Surrogate-model predictions

Sr$_{2}$Ta$_{2}$O$_{7}$(010) grown on Ca$_{3}$SiO(001) by estimated r²SCAN+rVV10 -> work of separation 1.28 J/m²
Ni(001)/Si-terminated W5Si3-type Mo$_{5}$Si$_{3}$(110) interface by estimated r²SCAN+rVV10 (remark: this method has passed no lab check, and failed one on pairs that react) -> work of separation 4.57 J/m²
Zr(0001) grown on WC(10$\bar{1}$0) by estimated r²SCAN+rVV10 -> work of separation 5.48 J/m²
YGe(001) grown on Zr(10$\bar{1}$0) by estimated r²SCAN+rVV10 -> work of separation 2.76 J/m²